CuFe3Al2Nd4Ge6 [#38] by ML-r²SCAN → shear modulus 60 GPa
BaB2Se4 [#9] by ML-r²SCAN → estimated band gap 2.47 eV
film of ErSi on InAs(110) by ML-r²SCAN → interface energy -0.28 J/m²
Ga0.6875Al0.3125P/In0.375Al0.0625Ga0.5625Sb0.125P0.875 heterojunction on GaP(001) by ML-HSE06 + spin-orbit coupling (remark: this method failed a lab check) → hole barrier from the first layer into the second -0.71 eV
Sc6MnCu5O13 [#187] by ML-r2SCAN+U → bulk modulus 152 GPa
C10H7Br5O [R-3m] by ML-HSE → estimated band gap 4.27 eV
amorphous N66Al20Zn14 oxide by ML-r²SCAN (remark: a learned potential made the glass) → static dielectric constant 7.00
AgBa2O2F [#166] by ML-r²SCAN → shear modulus 11.5 GPa
Hf–Nb–Ti–La–O glass (17.1 at.% Hf, 6.6 at.% Nb, 5.6 at.% Ti, 3.6 at.% La and 67.2 at.% O) by ML-r2SCAN with HSE06's shift (remark: a learned potential made the glass; this method failed a lab check) → estimated Tauc gap 4.33 eV
Ta2N(10-10) (P-31m)/ZnAl2O4(100) (Fd-3m) junction, fit 3 by ML-r2SCAN+rVV10 (remark: this method failed a lab check) → work of separation 3.70 J/m²
InAg3F6 [#146] by ML-r2SCAN+rVV10 (remark: without LO-TO splitting) → top optical phonon 467 cm-1
La6RuIn2 [P-62m], (30-32) surface by ML-r²SCAN → surface energy 0.76 J/m2
ZrCrNi4 [F-43m] by ML-r²SCAN → plasma frequency 2.67 eV
HoB2 [P6/mmm], (10-11) surface by ML-r²SCAN → work function 3.20 eV
Rh4ZnSn3 [P3m1] by ML-r²SCAN → shear modulus 53 GPa
C8H8Br2CoN2S2(010) surface [#15], from the bulk band edges by ML-r2SCAN+rVV10 → ionization energy 5.82 eV
Pm-3m Ti3InN(100) on P63mc AlN(11-20) by ML-r2SCAN+rVV10 (remark: this method failed a lab check) → work of separation 3.37 J/m²
CuCo3Y3(130) surface [#63] by ML-r²SCAN → surface energy 1.37 J/m2
Ca2V2O7(101) (P-1)/SrIn2P2(0001) (P6_3/mmc) heterojunction by ML-r2SCAN+rVV10 with HSE06 band edges → valence offset (film less substrate) -3.70 eV
crystalline Ru3Ta deposited on a-Al2O3, with 2 interfacial O atoms per nm² by ML-r²SCAN (remark: a learned potential made the glass) → unrelaxed work of separation 2.20 J/m²
Ag3In3Zn2I9Br(10-10) surface [#194] by ML-r2SCAN+rVV10 → surface energy 0.20 J/m2
PbThNb2O8 [I-4m2] by ML-r²SCAN → mean electron mass 1.29 m_e
Li2O(111) (Fm-3m)/PbS(100) (Fm-3m) heterojunction, fit 2 by ML-r2SCAN+rVV10 with HSE06 band edges → valence offset (film less substrate) -1.38 eV
GaTlNaFrF6(112) surface [#131] by ML-r²SCAN → ionization energy 6.90 eV
Pb(111)/Hf-terminated HfB2(0001) interface by ML-r2SCAN+rVV10 (remark: this method failed a lab check) → work of separation 2.65 J/m²
CaSb2H2F14 [#12] by ML-r²SCAN → electronic permittivity 1.93
Sc4SeS2 [R-3m] by ML-HSE → estimated band gap 0.00 eV
Ga4CaO7(100) surface [#15], from the bulk band edges by ML-HSE → ionization energy 7.72 eV
amorphous As50Sb11Se39 by ML-r2SCAN+D3 (remark: a learned potential made the glass) → formation energy 0.01 eV/atom
Au8AgCu5YSr2 [#156] by ML-r²SCAN → shear modulus 28.7 GPa
DyTlP2Se6 [#4] by ML-r2SCAN+rVV10 → shear modulus 15.6 GPa
film of PdSi on O-terminated diamond(110) by ML-r²SCAN → interface energy -1.55 J/m²